A fitted model's guesses (not simulated directly)

With ML-r2SCAN, we obtain for manganese dissolved at low concentration in Sn in I4_1/amd a heat of solution ΔH_sol from the pure element of 0.54 eV.

Calculations on silicon dissolved at low concentration in Mn in Im-3m with ML-r2SCAN yield a heat of solution ΔH_sol from the pure element of -0.81 eV.

Calculations on silicon dissolved at low concentration in W in Pm-3n with ML-r2SCAN yield a heat of solution ΔH_sol from the pure element of 0.19 eV.